Rough figures, taken from calculations and perturbed at random

formula & symmetry & system & theory & remark & transition level above valence band (+3/+2) [eV] \\
\hline
monoclinic HfO2 & P21/c & F_O-N_i pair & approximate HSE06 & F_O–N_i can rearrange into a lower defect & 1.79 \\